Estimates, from a fitted model

Columns: ML-estimated band gap [electronvolts]; ML-estimated Debye temperature [K]; ML-estimated bulk modulus [GPa]; ML-estimated formation enthalpy [eV/atom]
Pt3MnRb6I20, 1.34, 110, 15.1, -0.85
As2Se5, 1.80, 159, 13.6, -0.08
CsK4Pb2Cl9, 3.94, 159, 14.7, -1.83
Ga1.6Cu0.16S2.84, 2.59, 304, 46.4, -0.88
Zr4Cs5F21, 8.74, 204, 20.6, -3.76
H6C12N6, 3.91, 300, 10.8, 0.23
lanthanum dysprosium oxide, 5.45, 402, 145, -3.83
Rb2In3CuSe6, 1.59, 174, 27.1, -0.88
CuTi2As2O10, 2.67, 458, 86, -2.10
Gd0.6Fe0.4BO3, 2.95, 521, 158, -2.89
CdLi2Te4Ge, 1.11, 177, 30.0, -0.57
thallium(I) orthovanadate, 2.56, 156, 28.1, -1.55
Cs5.6K0.4Ho21Se34Cl, 1.86, 191, 39.4, -2.05
K17Ge2As3Se20, 1.87, 172, 17.8, -1.04
BaSb0.6Ru0.4O2Cl, 1.74, 239, 50, -2.24
ErLaSe3, 1.55, 229, 68, -2.17
Cu1.8Ag0.2ZnSnS4, 1.49, 300, 69, -0.58
ScAgGeS4 (Fdd2, #43), 2.07, 272, 55, -1.00
LaGePO, 1.09, 294, 72, -1.87
PrTeCl, 1.70, 231, 60, -2.12
AuSnRbS3, 2.36, 144, 17.2, -0.68
CeMo0.95Cr0.05ClO4, 2.40, 306, 61, -2.74
Ca0.75Sr0.25MnO3, 1.46, 614, 179, -2.57
HfHg3Te2Cl6, 2.75, 131, 21.8, -1.06